Surrogate-model predictions for known or invented materials (not first-principles results).

With ML-r2SCAN+rVV10, we obtain for Bi4In3AlMg (P-43m) a bulk modulus of 37.8 GPa.
Calculations on PtYCa2Ba (P4/mmm) with ML-r²SCAN yield a shear modulus of 17.8 GPa.
Calculations on CaBAsO5 (C2/c) with ML-r²SCAN yield an energy of formation of -2.29 eV/atom.
Calculations on ZrPtGe(100) deposited on CoSi(110) with ML-r2SCAN+rVV10 (remark: this method failed a lab check) yield a work of separation of 3.75 J/m².
With ML-r²SCAN, we obtain for the (10-14) surface of Ni7W6 (R-3m) a work function of 4.50 eV.
With ML-r²SCAN, we obtain for U3CeK4S8 (R-3m) (remark: without LO-TO splitting) a top optical phonon of 269 cm-1.
With ML-r²SCAN, we obtain for the (101) surface of LaN3Au4 (P4/mmm) a work function of 4.22 eV.
With ML-r²SCAN, we obtain for the (100) surface of MoNb4O13 (Pm) an adsorption energy of H by r2SCAN of -0.67 eV.
Calculations on Ni2GaLaBa3O12 (R3m) with ML-r²SCAN yield an energy of formation of -2.08 eV/atom.
Calculations on the InxAl1−xAs (x = 0.6875)/Al0.0625Ga0.9375As0.5625Sb0.4375 heterojunction grown on GaAs0.1875Sb0.8125(001) with ML-HSE06 + SOC (remark: this method failed a lab check) yield a hole barrier from the first layer into the second of -0.51 eV.
Calculations on amorphous In66Mg22Zn12 oxide with ML-r²SCAN (remark: a learned potential made the glass) yield a static dielectric constant of 14.5.
With ML-HSE06, we obtain for Cl_S in Al4P6S18 (C2) (remark: further charges may be stable) a transition level above valence band (0/-1) of 1.91 eV.
Calculations on a film of Al(001) on Bi2O3(−101) (bismite structure) with ML-r2SCAN+rVV10 (remark: this method failed a lab check) yield a work of separation of 1.30 J/m².
With ML-r2SCAN+rVV10, we obtain for Zn3Be3RbCs2Br15 (P2_1) a mean electron mass of 0.41 m_e.
Calculations on AlSb(110) contacted by TaNi3(100), fit 3 with ML-r2SCAN+rVV10 with HSE06 band edges (remark: this method failed a lab check) yield an electron barrier of 0.84 eV.
With ML-DD-RSH-CAM, we obtain for C_Sb in Li5Si6Sn4Sb15 (P2_1) (remark: further charges may be stable) a transition level above valence band (0/-1) of 0.03 eV.